* Cu2CdGeSe2S2 (C2, No. 5), In-for-Cd substitution: ML-r2SCAN with HSE06 band edges (remark: further charges may be stable) transition level above valence band (+1/0) 1.2 eV